triclinic Y9Al11In2S32 [No. 2] by ML-r2SCAN+rVV10 → m_e*[001] 1.8 m_e
Ti4MoPW6O30 [I212121] by ML-r2SCAN+U → m_e*[001] 2.7 m_e
trigonal MgTc2O8 [No. 164] by ML-r2SCAN+rVV10 → m_e*[001] 6 m_e
orthorhombic La2OS2 [No. 36] by ML-r2SCAN → m_e*[001] 1.0 m_e
tetragonal InBiOSe2 [No. 129] by ML-r2SCAN+rVV10 → m_e*[001] 9 m_e
InSiO [R-3m] by ML-r2SCAN → m_e*[001] 0.28 m_e
Nd(HCO2)3 [R3m] by ML-r2SCAN → m_e*[001] 1.5 m_e
tetragonal RbCl2 [No. 139] by ML-r2SCAN+rVV10 → m_e*[001] 0.8 m_e